- bilayer MgCu3Sb2(OH)6: ML-r2SCAN+rVV10 (remark: this method failed a lab check) work of separation 0.59 J/m²
- monoclinic B15AsSe16 [Cm, no. 8]: ML-r²SCAN electron effective mass 0.6 m_e
- tetragonal barium tungstate [I4_1/a, no. 88]: ML-r²SCAN (remark: without LO-TO splitting) highest zone-center phonon 931 cm-1
- hexagonal BaAgSb [P6_3/mmc, no. 194], Zn atom occupying an Ag lattice site: ML-r2SCAN with HSE06 band edges (remark: further charges may be stable) transition level above valence band (+1/0) 0.5 eV
- Rh (001)/TiAl-ended Ti3AlN (111) interface: ML-r2SCAN+rVV10 (remark: this method failed a lab check) work of separation 6.3 J/m²
- amorphous silicon-selenium-sulfur (25 at.% Si, 17 at.% Se and 58 at.% S): ML-r2SCAN+D3 (remark: a learned potential made the glass) estimated gap without tail states 2.7 eV
- GdNiGa3Ge [I4/mmm]: ML-GGA-PBEsol bulk modulus 96 GPa
- amorphous Si16.1Sc10.2Ti8.8O65: an ML model of a learned potential density 3.0 g/cm³
- Mn3FeSbRh6Au5 [C2/m]: ML-r²SCAN estimated band gap 0.0 eV
- cubic YPdSb [F-43m, no. 216]: ML-r²SCAN static dielectric constant 19
- CaTa11Si24 [C2]: ML-r²SCAN formation energy -0.4 eV/atom
- RuSb on Si (110), with segregated N: ML-r2SCAN with HSE06 band edges (remark: this method failed a lab check) electron barrier 0.6 eV
- amorphous BTbO3 on GaN: ML-r2SCAN with hybrid band edges (remark: a learned potential made the glass; this method failed a lab check; 4f levels left out) electron barrier 2.7 eV
- cubic HfC (100)/hexagonal TlInS2 (0001) interface: ML-r2SCAN+rVV10 (remark: this method failed a lab check) work of separation 0.4 J/m²
- cubic Ta24Mg7Pb [Fm-3m, no. 225]: ML-r²SCAN bulk modulus 146 GPa
- monoclinic Li2CaBr4 [C2/m, no. 12], (40-1) slab: ML-RPBE adsorption energy of N by RPBE 2.4 eV